Neural-network predictions for possibly hypothetical materials (not first-principles results)

[ML-r²SCAN] CaAc2PtO6 [P21/c, No. 14]: direction-averaged phonon thermal conductivity of the isotopically pure crystal at 300 K from the Boltzmann transport equation with r2SCAN = 3.0 W m-1 K-1
[ML-r²SCAN] Ba4Ta2InFeO12 [P21, No. 4], temperature: 300: direction-averaged phonon thermal conductivity of the isotopically pure crystal at 300 K from the Boltzmann transport equation with r2SCAN = 3.2 W m-1 K-1
[ML-r²SCAN] Bi3ScS6 [Pnnm]: direction-averaged phonon thermal conductivity of the isotopically pure crystal at 300 K from the Boltzmann transport equation with r2SCAN = 1.0 W m-1 K-1
[ML-r²SCAN] Sc2SeO6 [P42/mnm, No. 136]: direction-averaged phonon thermal conductivity of the isotopically pure crystal at 300 K from the Boltzmann transport equation with r2SCAN = 14 W m-1 K-1
[ML-r²SCAN] K4PbO4 [P1]: direction-averaged phonon thermal conductivity of the isotopically pure crystal at 300 K from the Boltzmann transport equation with r2SCAN = 1.0 W m-1 K-1
[ML-r²SCAN] Cs2UTe4 [C2/c], at 300 K: monoisotopic lattice thermal conductivity = 0.4 W m-1 K-1
[ML-r2SCAN+U] AgCa2F6 [P-1, No. 2], T = 300 K: monoisotopic lattice thermal conductivity = 3 W m-1 K-1
[ML-r²SCAN] K4PuSe4 [P-1, No. 2], temperature: 300: direction-averaged phonon thermal conductivity of the isotopically pure crystal at 300 K from the Boltzmann transport equation with r2SCAN = 0.7 W m-1 K-1
[ML-r²SCAN] CdSb2Se2S2 [R-3m, No. 166], T = 300 K: monoisotopic lattice thermal conductivity = 1.4 W m-1 K-1
[ML-r2SCAN+rVV10] CP2S6 [R3, No. 146], T = 300 K: monoisotopic lattice thermal conductivity = 5 W m-1 K-1
[ML-r2SCAN+rVV10] Tl3SrZrTe4I [P41, No. 76], temperature: 300: direction-averaged phonon thermal conductivity of the isotopically pure crystal at 300 K from the Boltzmann transport equation with r2SCAN = 0.30 W m-1 K-1
[ML-r2SCAN+rVV10] MoSiP2O [C2/c], temperature: 300: direction-averaged phonon thermal conductivity of the isotopically pure crystal at 300 K from the Boltzmann transport equation with r2SCAN = 38 W m-1 K-1
[ML-r2SCAN+U] Ba3SnO4 [P21/c], at 300 K: monoisotopic lattice thermal conductivity = 1.2 W m-1 K-1
[ML-r²SCAN] Be2Ge2As3P [C2], temperature: 300: direction-averaged phonon thermal conductivity of the isotopically pure crystal at 300 K from the Boltzmann transport equation with r2SCAN = 49 W m-1 K-1
[ML-r²SCAN] BeAlPTe [R3m, No. 160], temperature: 300: direction-averaged phonon thermal conductivity of the isotopically pure crystal at 300 K from the Boltzmann transport equation with r2SCAN = 64 W m-1 K-1
[ML-r2SCAN+rVV10] ZrGeTe4 [Cmc21, No. 36], T = 300 K: monoisotopic lattice thermal conductivity = 4 W m-1 K-1
[ML-r²SCAN] VO(NbO4) [C2], temperature: 300: direction-averaged phonon thermal conductivity of the isotopically pure crystal at 300 K from the Boltzmann transport equation with r2SCAN = 4 W m-1 K-1
[ML-r2SCAN+rVV10] HgBe4Te5 [I-4m2, No. 119], temperature: 300: direction-averaged phonon thermal conductivity of the isotopically pure crystal at 300 K from the Boltzmann transport equation with r2SCAN = 6 W m-1 K-1
[ML-r²SCAN] CsTlWS4 [P21/m, No. 11]: direction-averaged phonon thermal conductivity of the isotopically pure crystal at 300 K from the Boltzmann transport equation with r2SCAN = 0.3 W m-1 K-1
[ML-r²SCAN] PbHgAs2O7 [P-1, No. 2], T = 300 K: monoisotopic lattice thermal conductivity = 0.8 W m-1 K-1
[ML-r2SCAN+rVV10] NaGaBiSb3 [Pnma, No. 62], T = 300 K: monoisotopic lattice thermal conductivity = 0.8 W m-1 K-1
[ML-r2SCAN+rVV10] NaLi2AsSe4 [I-42m, No. 121], temperature: 300: direction-averaged phonon thermal conductivity of the isotopically pure crystal at 300 K from the Boltzmann transport equation with r2SCAN = 0.9 W m-1 K-1
[ML-r2SCAN+rVV10] CaLaPS [R3m]: direction-averaged phonon thermal conductivity of the isotopically pure crystal at 300 K from the Boltzmann transport equation with r2SCAN = 7 W m-1 K-1
[ML-r²SCAN] Sc2(CN2)3 (scandium carbodiimide) [C2/m, No. 12], T = 300 K: monoisotopic lattice thermal conductivity = 9 W m-1 K-1